Formula & Space group & Method & Remark & Result \\
\hline
tetragonal GeO$_{2}$(100)/cubic Fe$_{3}$O$_{4}$(111) & - & ML-r2SCAN+rVV10 & this method failed a lab check & ideal work of separation (W$_{sep}$) 1.4 J m-2 \\
Ba3BiPtF12 & P4 & ML-DFT-r2SCAN & - & estimated bandgap 1.6 eV \\